Approximate values from a learned model

formula	method	remark	E_form [eV/atom]
non-crystalline In8S24Se62Si6	ML-r²SCAN+D3	a learned potential made the glass	-0.12
non-crystalline Ge5Si9Te86	ML-r²SCAN+D3	a learned potential made the glass	0.08
non-crystalline Ga12Ge8Sb11Te69	ML-r²SCAN+D3	a learned potential made the glass	-0.05
non-crystalline Al0.73Y0.15Si0.07Sc0.05O1.535	ML-r2SCAN meta-GGA	a learned potential made the glass	-3.25
non-crystalline Si0.43Al0.42Sc0.15O1.715	ML-r2SCAN meta-GGA	a learned potential made the glass	-3.10
non-crystalline As11Ge20Se8Si10Te51	ML-r²SCAN+D3	a learned potential made the glass	0.02
non-crystalline SiLaOxNy (Si:La = 56:44, O:N = 68:32)	ML-r2SCAN meta-GGA	a learned potential made the glass	-2.68
non-crystalline As16Ge33Se51	ML-r²SCAN+D3	a learned potential made the glass	-0.11
amorphous Al54Ti29Si12Sr5 oxide	ML-r2SCAN meta-GGA	a learned potential made the glass	-3.10
non-crystalline SiTiOxNy (Si:Ti = 83:17, O:N = 66:34)	ML-r2SCAN meta-GGA	a learned potential made the glass	-2.21
amorphous Al44Si37Sr19 oxynitride with 35% N	ML-r2SCAN meta-GGA	a learned potential made the glass	-2.41
non-crystalline Ga8Ge37Te55	ML-r²SCAN+D3	a learned potential made the glass	0.00
amorphous Si54Sc20Ta16Ti10 oxide	ML-r2SCAN meta-GGA	a learned potential made the glass	-3.06
amorphous As20Ge7Te73	ML-r²SCAN+D3	a learned potential made the glass	0.11
non-crystalline As14S41Sb14Se31	ML-r²SCAN+D3	a learned potential made the glass	-0.04
non-crystalline SiAlOxNy (Si:Al = 52:48, O:N = 67:33)	ML-r2SCAN meta-GGA	a learned potential made the glass	-2.32
non-crystalline SiLaTaOxNy (Si:La:Ta = 55:39:6, O:N = 66:34)	ML-r2SCAN meta-GGA	a learned potential made the glass	-2.59
non-crystalline As22Ge9S69	ML-r²SCAN+D3	a learned potential made the glass	-0.10
non-crystalline LaSiYMgOxNy (La:Si:Y:Mg = 35:32:24:9, O:N = 69:31)	ML-r2SCAN meta-GGA	a learned potential made the glass	-2.78
non-crystalline As8Ga29Ge30Se33	ML-r²SCAN+D3	a learned potential made the glass	-0.28
non-crystalline Al0.53Sr0.37Si0.1O1.365	ML-r2SCAN meta-GGA	a learned potential made the glass	-3.19
non-crystalline Al0.45Si0.3La0.25O1.65	ML-r2SCAN meta-GGA	a learned potential made the glass	-3.24
non-crystalline Si0.66Y0.34O1.83	ML-r2SCAN meta-GGA	a learned potential made the glass	-3.21
amorphous As12Si3Se85	ML-r²SCAN+D3	a learned potential made the glass	0.02
non-crystalline Al0.62Si0.3Sc0.08O1.65	ML-r2SCAN meta-GGA	a learned potential made the glass	-3.10
non-crystalline SiLaTaOxNy (Si:La:Ta = 47:32:21, O:N = 87:13)	ML-r2SCAN meta-GGA	a learned potential made the glass	-2.95
non-crystalline Ga29S39Se32	ML-r²SCAN+D3	a learned potential made the glass	-0.41
amorphous Si82Ta18 oxynitride with 38% N	ML-r2SCAN meta-GGA	a learned potential made the glass	-2.09
amorphous Sr53Si27Sc20 oxide	ML-r2SCAN meta-GGA	a learned potential made the glass	-3.28
non-crystalline As29Se30Te41	ML-r²SCAN+D3	a learned potential made the glass	0.06
non-crystalline TaSiOxNy (Ta:Si = 61:39, O:N = 92:8)	ML-r2SCAN meta-GGA	a learned potential made the glass	-2.75
non-crystalline As25Ga7Ge11S57	ML-r²SCAN+D3	a learned potential made the glass	-0.22